All results below come from a machine-learned surrogate that estimates what the named method would give; none is a calculation or measurement. Some random noise has been added.

For the Ru_Si–Pt_i pair in zincblende Si0.5Ge0.5 (alloy with ordered site occupancy), we find the surrogate DFT-HSE06 E_b (energy cost of separating the pair) for neutral defects to be 2.0 eV.
For a system consisting of Ag on Ge's site next to W on Si's site in zinc-blende SiGe (F-43m, an ordered alloy), the surrogate DFT-HSE06 binding energy (positive if they attract) (between neutral defects) is 0.5 eV.
With exchange and correlation described by surrogate DFT-HSE06, the pairing energy (neutral defects, positive if bound) for H at a substitutional site next to Ti at a substitutional site in Ge is about 1.81 eV.
The surrogate DFT-HSE06 prediction for the incremental interstitial binding energy of an extra gold atom between lattice sites bound to a complex of one vacancy and two Se on adjoining lattice sites in diamond cubic Si (Fd-3m) (remark: all defects neutral) is 4.03 eV.
At the surrogate DFT-HSE06 level, the E_b for neutral defects (positive means attraction) for a complex of a C interstitial and a Mn-on-Ge substitution (Cᵢ–Mn_Ge) in zinc-blende Si₀.₅Ge₀.₅ (F4̄3m, atomically ordered alloy) is about 2.6 eV.
Surrogate DFT-HSE06 full dissociation energy (cost of separating the cluster into a vacancy and individual dopants, all neutral) for a cluster of one Sb and two N substituted next to a vacancy in diamond cubic silicon: about 6.85 eV.
For Li on Si's site next to interstitial Ta in zinc-blende SiGe (F-43m, an ordered alloy), the binding energy (positive if they attract) (between neutral defects) at the surrogate DFT-HSE06 level of theory is 2.1 eV.
